Rough figures, taken from calculations and perturbed at random

Mg diffusing interstitially in 3C-silicon carbide (charge state +2) was studied in approximate HSE06, where its barrier to long-range migration in three dimensions equals 2.66 eV.
Within approximate HSE06, vacancy-assisted diffusion of substitutional C on O sites in wurtzite beryllium oxide (charge state -2) (remark: At the highest saddle the closed shell isn't the lowest electronic state) is found to have a migration barrier in the (0 0 1) plane of 5.34 eV.
Within approximate r2SCAN, Cu diffusing interstitially in bixbyite scandium oxide (charge state +2, unpaired electrons: 1) is found to have a barrier to long-range migration in three dimensions of 0.58 eV.
Within approximate r2SCAN, vacancy-assisted diffusion of substitutional F on O sites in α-quartz germanium dioxide (charge state +3) (remark: The guest and the vacancy have formal charges of one sign, so they may repel, and be kept together only by the definition; In r2SCAN a form with the empty site further from the guest, or the host further rearranged, lies up to 0.2 eV below the lowest compact form) is found to have a migration energy along [0 0 1] of 1.99 eV.